Approximate values: calculated results with some random noise added.

In this work, the Q (diffusion) for Vac_W-mediated Pt_W diffusion in W at the approximate r2SCAN level is about 4.44 eV.
Density functional theory with approximate HSE06 puts the dopant energy at the interface relative to that in bulk InP for interfacial Be occupying Al or In lattice sites in the In₀.₅Al₀.₅As/InP(001) heterostructure (1.43×10¹⁴ per cm²) at -0.13 eV.
Approximate HSE06 puts the binding energy for Fermi energy at the valence band edge (> 0 is attractive) for the C_Si-Feᵢ complex in Si at 0.13 eV.
Property: upper limit of the migration energy for three-dimensional diffusion; system: fluorine diffusing interstitially in rutile GeO₂ (-1 charge state); approximate r2SCAN value: about 1.79 eV.
The approximate r2SCAN number for the E(impurity at interface) − E(impurity in bulk Si) of the Si₀.₇₅Ge₀.₂₅/Si(110) heterojunction with Pb on an interfacial Ge or Si site (0.6×10¹⁴ per cm²) (remark: the alloy is an ordered stand-in) is about -0.07 eV.
The mean segregation energy ΔE_seg per point defect obtained with approximate LDA (VASP, on a learned potential's structure, mesh ang: 32) for the Ru (21-30) grain boundary with O at interstitial site 1 is -2.34 eV.
The approximate r2SCAN functional places the binding energy for (Hᵢ–Hᵢ)⁺² from Hᵢ⁺¹ + Hᵢ⁺¹ (> 0 is attractive) for the Hᵢ-Hᵢ complex in β-Si₃N₄ at about -0.37 eV.
For Mg on Hf's site next to a vacancy of O in monoclinic HfO2 (P21/c), the approximate HSE06 binding energy for Fermi energy at mid-gap (> 0 is attractive) is about 1.7 eV.
The approximate HSE06 + SOC conduction-band offset (In₀.₁₂₅Al₀.₃₁₂₅Ga₀.₅₆₂₅As₀.₆₈₇₅P₀.₃₁₂₅ minus AlAs₀.₈₇₅P₀.₁₂₅) for the interface of AlAs₀.₈₇₅P₀.₁₂₅ with In₀.₁₂₅Al₀.₃₁₂₅Ga₀.₅₆₂₅As₀.₆₈₇₅P₀.₃₁₂₅ grown on GaAs(001) is about 0.5 eV.
The approximate r2SCAN data give the change in the band discontinuities ΔE_v and ΔE_c (In₀.₅Al₀.₅P minus In₀.₅Ga₀.₅P) for the Bi-on-P substitutional defect at the interface of In₀.₅Al₀.₅P on (001)-oriented In₀.₅Ga₀.₅P (1.55×10¹⁴ per cm²) as -0.01 eV.
Entry for NbCr2 on InP(001) (remark: this method failed its lab check): approximate r²SCAN with HSE06 band edges n-type Schottky barrier = about 0.06 eV.
The approximate r2SCAN impurity energy on the Ga sublattice in the first atomic plane of GaN, referenced to the principal interfacial site for interfacial Cd occupying Ga or In lattice sites in the In₀.₂₅Ga₀.₇₅N/GaN(0001) heterostructure (2.85×10¹⁴ per cm²) (remark: a nearly equal site gives another shift) is 0.01 eV.
Checked the approximate r2SCAN E(d = 4.78 Å) − E(nearest pair) for q = +1 (lowest found) for Al on Ga's site next to F on O's site in InGaZnO4 (P2/m, an ordered alloy) and got about 0.25 eV.
